According to ML-r²SCAN+rVV10, Ca3BN2I3 (space group Amm2) has a hole density of states mass of 5.0 m_e. At the ML-r2SCAN level, NiSbSc (space group No. 194) shows a cohesive energy with spin-orbit coupling of 4.44 eV/atom.